Machine-learning estimates, not calculations

1. tetragonal MoSi₂(101)/cubic MgAu(100) interface: estimated r2SCAN+rVV10 work of separation 2.5 J m-2
2. cubic CoSi(110)/orthorhombic PtSi(100) interface: estimated r2SCAN+rVV10 work of separation 3.2 J m-2